Estimates for ideal, clean interfaces

estimated r2SCAN+rVV10 gives cubic CaO(100) covered by rhombohedral PtCoO2(0001) (remark: this method failed a lab check: work of separation) an ideal work of separation (W_sep) of 1.94 J m⁻².
estimated r2SCAN+rVV10 predicts that P42/mnm MgF2(110) on F-43m YPtSb(110) has an ideal work of separation (W_sep) of 1.11 J m⁻².
estimated r2SCAN+rVV10 predicts that tetragonal MgF2(100) covered by cubic ZnSe2(110) has an ideal work of separation (W_sep) of 0.28 J m⁻².
estimated r2SCAN+rVV10 gives cubic Ag(111) covered by hexagonal Sc5Si3(0001) an ideal work of separation (W_sep) of 2.25 J m⁻².